Surrogate-model predictions

- monoclinic HfO2 (P21/c), Cu on Hf's site next to P on O's site: surrogate HSE06 binding energy for E_F pinned at mid-gap 2.54 eV